zirconium disulfide monolayer/arsenic(0001) interface | ML-r²SCAN+rVV10 with HSE06 band edges (remark: this method failed a lab check) | n-type Schottky barrier height 0.26 eV
gallium selenide monolayer/ruthenium(10-10) interface | ML-r²SCAN+rVV10 with HSE06 band edges (remark: this method failed a lab check) | n-type Schottky barrier height 0.97 eV
phosphorene monolayer/Nb2CS2 interface | ML-r²SCAN+rVV10 with HSE06 band edges (remark: this method failed a lab check) | n-type Schottky barrier height 1.31 eV
α-In2Se3 monolayer (tetrahedral indium down)/PtTe interface | ML-r²SCAN+rVV10 with HSE06 band edges (remark: this method failed a lab check) | n-type Schottky barrier height 0.75 eV
h-BN monolayer/Ti2CCl2 interface | ML-r²SCAN+rVV10 with HSE06 band edges (remark: this method failed a lab check) | n-type Schottky barrier height 3.68 eV
zirconium nitride chloride monolayer/iridium(111) interface | ML-r²SCAN+rVV10 with HSE06 band edges (remark: this method failed a lab check) | n-type Schottky barrier height 0.53 eV
gallium(II) sulfide monolayer/hafnium(0001) interface | ML-r²SCAN+rVV10 with HSE06 band edges (remark: this method failed a lab check) | n-type Schottky barrier height 1.67 eV
zirconium disulfide monolayer/titanium diselenide interface | ML-r²SCAN+rVV10 with HSE06 band edges (remark: this method failed a lab check) | n-type Schottky barrier height 0.48 eV
monolayer ZrSe2 on PtTe | ML-r²SCAN+rVV10 with HSE06 band edges (remark: this method failed a lab check) | n-type Schottky barrier height 0.24 eV
zirconium trisulfide monolayer/tantalum disulfide interface | ML-r²SCAN+rVV10 with HSE06 band edges (remark: this method failed a lab check) | n-type Schottky barrier height 1.38 eV
platinum ditelluride monolayer/PdBi2 interface | ML-r²SCAN+rVV10 with HSE06 band edges (remark: this method failed a lab check) | n-type Schottky barrier height 0.54 eV
monolayer BiOI on CoSi2(111) | ML-r²SCAN+rVV10 with HSE06 band edges (remark: this method failed a lab check) | n-type Schottky barrier height 0.06 eV